A fitted model's guesses for possibly hypothetical materials (not calculations):

- InGaSnPd5 (space group I-4, No. 82): ML-DFT (r2SCAN) predicted band gap Eg 0.00 eV
- TeS2 (space group Pbcn, No. 60): ML-HSE06+D3 predicted band gap Eg 1.83 eV